amorphous gallium-silicon-tellurium-sulfur (14 at.% Ga, 16 at.% Si, 11 at.% Te and 59 at.% S) / ML-r2SCAN+D3 (remark: a learned potential made the glass) / energy of formation per atom -0.49 eV per atom
rhombohedral BaIn<sub>2</sub>Te<sub>2</sub> (01-18) surface (R-3m), from the bulk band edges / ML-DFT (r2SCAN) / E<sub>vac</sub> − E<sub>VBM</sub> 3.47 eV
monoclinic Zn<sub>2</sub>GaSbHN<sub>3</sub> (Pc) / ML-r2SCAN+rVV10 / m<sub>h</sub>* 0.96 m0
amorphous Zn67Ge28In5 oxide / ML-r2SCAN+rVV10 (remark: a learned potential made the glass) / density 5.25 g cm⁻³
orthorhombic Cd<sub>2</sub>BeSe<sub>3</sub> (Cmc2<sub>1</sub>) / ML-hybrid DFT (HSE06) / formation energy -0.79 eV per atom
Pa-3 SrN2O6(111) on Pna21 ZnGeN2(010) / ML-r2SCAN+rVV10 with HSE06 band edges / E<sub>v</sub>(film) - E<sub>v</sub>(substrate) -2.83 eV
Zr<sub>2</sub>Si on a N-terminated diamond(100) substrate / ML-DFT (r2SCAN) / interfacial energy σ 1.93 J/m2
V<sub>3</sub>Pt on a CdTe(001) substrate / ML-DFT (r2SCAN) / interfacial energy σ 1.26 J/m2
In<sub>0.25</sub>Ga<sub>0.75</sub>As<sub>0.0625</sub>P<sub>0.9375</sub>/AlGaAs (Al fraction 0.4375) heterojunction, (001) orientation, at the in-plane lattice constant of InAs<sub>0.5625</sub>P<sub>0.4375</sub> / ML-HSE06 + SOC (remark: this method failed a lab check) / E<sub>v</sub>(first layer) - E<sub>v</sub>(second layer) -0.03 eV
InGaAs (In fraction 0.4375)/In<sub>0.3125</sub>Al<sub>0.6875</sub>As<sub>0.5</sub>P<sub>0.5</sub> heterojunction, (001) orientation, at the in-plane lattice constant of GaAs / ML-HSE06 + SOC (remark: this method failed a lab check) / E<sub>v</sub>(first layer) - E<sub>v</sub>(second layer) 0.71 eV
In0.3125Al0.6875P/ZnS0.25Te0.75 on In0.9625Ga0.0375P(001) / ML-HSE06 + SOC (remark: this method failed a lab check) / E<sub>c</sub>(second layer) - E<sub>c</sub>(first layer) 0.42 eV
Na5P3O10 (I-42d), (101) surface / ML-RPBE / E<sub>ads</sub>(C) from RPBE 4.80 eV
BaO-terminated BaZrO<sub>3</sub>(001)/V(110) interface / ML-r2SCAN+rVV10 with HSE06 band edges / n-type Schottky barrier 0.52 eV
monoclinic ordered LaGa<sub>0.5</sub>Al<sub>0.5</sub>O<sub>3</sub> (Pc) / ML-DFT (r2SCAN) / m<sub>h</sub>* 2.10 m0
BaLuGe4N7 (P-1) / ML-DFT (r2SCAN) / electron effective mass m* 0.29 m0
RuGa<sub>2</sub>(111)/CeO<sub>2</sub>(111) heterojunction / ML-r2SCAN+rVV10 with HSE06 band edges / E<sub>v</sub>(film) - E<sub>v</sub>(substrate) 2.86 eV
triclinic Cr<sub>2</sub>FeSnSe<sub>3</sub>S<sub>3</sub> (P-1) / ML-DFT (r2SCAN) / formation energy -0.68 eV per atom
LuAgSi (P-62m) / ML-DFT (r2SCAN) / intraband plasma frequency 1.48 eV
monoclinic Ni<sub>2</sub>Rh<sub>2</sub>O<sub>5</sub> (C2/c) / ML-r2SCAN+U / m<sub>h</sub>* 3.4 m0
amorphous germanium-silicon-tellurium-selenium (9 at.% Ge, 14 at.% Si, 44 at.% Te and 33 at.% Se) / an ML model of a learned potential / density 4.39 g cm⁻³
tetragonal K<sub>6</sub>LiPa<sub>3</sub>Br<sub>22</sub> (P-4) / ML-r2SCAN+rVV10 / m<sub>h</sub>* 5.6 m0
amorphous Hf-Ti-Zr-La-O (cation ratio Hf:Ti:Zr:La = 59:21:15:5) / ML-r2SCAN with HSE06's shift (remark: a learned potential made the glass; this method failed a lab check) / predicted optical band gap (Tauc) 4.39 eV
Ru2SeS3 (P21) / ML-DFT (r2SCAN) / shear modulus of elasticity 119 GPa
amorphous Ta<sub>18.2</sub>Si<sub>16.1</sub>O<sub>41.4</sub>N<sub>24.3</sub> / ML-hybrid DFT (HSE06) (remark: a learned potential made the glass) / predicted band gap (tail states included) 3.18 eV